Calculated results with some random noise added

formula & symmetry & system & theory & remark & result \\
\hline
monoclinic ZrO2 & P21/c & C on O's site next to Y on Zr's site & approximate HSE06 & - & charge-state transition level (3+/2+) referenced to the VBM 2.94 eV \\
monoclinic HfO$_2$ & P2$_1$/c & (F$_{O}$–La$_{Hf}$) defect complex & approximate HSE06 & the host may rearrange around F_O–La_Hf(+2); the host may rearrange around La_Hf(+1) & E$_b$ for F$_{O}$ (q = +1) + La$_{Hf}$ (q = +1) ⇌ (F$_{O}$–La$_{Hf}$) (q = +2) (energy released on pairing) 0.09 eV \\